Rough figures, taken from calculations and perturbed at random.

Approximate HSE | the In₀.₂₅Ga₀.₇₅N/GaN(0001) heterojunction | conduction-band edge of In₀.₂₅Ga₀.₇₅N above that of GaN | -0.62 eV
If you need the conduction-band edge of In₀.₅Al₀.₅P above that of In₀.₅Ga₀.₅P for the interface of In0.5Al0.5P on In0.5Ga0.5P(001), approximate r²SCAN gives about 0.45 eV.
Approximate r²SCAN puts the conduction-band edge of Si₀.₇₅Ge₀.₂₅ above that of Si for the interface of Si₀.₇₅Ge₀.₂₅ grown on (001) silicon (remark: the alloy is an ordered stand-in) at -0.20 eV.
Note on the interface of Si on Si0.75Ge0.25(001) (remark: the alloy is an ordered stand-in): conduction-band edge of Si above that of Si₀.₇₅Ge₀.₂₅ with approximate r²SCAN is 0.0 eV.
Entry for the interface of Si₀.₇₅Ge₀.₂₅ grown on (001) silicon (remark: the alloy is an ordered stand-in): approximate r²SCAN conduction-band edge of Si₀.₇₅Ge₀.₂₅ above that of Si = 0.06 eV.
This section concerns the In₀.₅Al₀.₅P/In₀.₅Ga₀.₅P(001) heterojunction, whose conduction-band edge of In₀.₅Al₀.₅P above that of In₀.₅Ga₀.₅P in approximate HSE is about 0.38 eV.
Going by approximate HSE, the conduction-band edge of Ge above that of Si for the interface between Ge and the Si(110) substrate should be -0.10 eV.
According to approximate r²SCAN, the conduction-band edge of InAs above that of GaSb for the InAs/GaSb(001) heterojunction equals -0.67 eV.
For a system consisting of the interface between Ge and the Si(111) substrate, the approximate HSE conduction-band edge of Ge above that of Si is 0.37 eV.
The approximate r²SCAN functional places the conduction-band edge of Al₀.₂₅Ga₀.₇₅As above that of GaAs for the Al₀.₂₅Ga₀.₇₅As/GaAs(001) heterojunction at about 0.30 eV.
With exchange and correlation described by approximate HSE, the conduction-band edge of InAs above that of GaSb for the InAs/GaSb(001) heterojunction is about -0.93 eV.
Turning to the In₀.₅Ga₀.₅P/GaAs(001) heterojunction, the approximate r²SCAN conduction-band edge of In₀.₅Ga₀.₅P above that of GaAs amounts to 0.1 eV.
According to approximate r²SCAN, the conduction-band edge of AlN above that of GaN for the AlN/GaN(0001) heterojunction equals 1.5 eV.
The approximate HSE conduction-band edge of Al₀.₂₅Ga₀.₇₅N above that of GaN for the interface of Al0.25Ga0.75N on GaN(0001) is about 0.18 eV.
Method: approximate r²SCAN; property: conduction-band edge of Ge above that of Si; structure: the interface between Ge and the Si(001) substrate; value: about 0.22 eV.
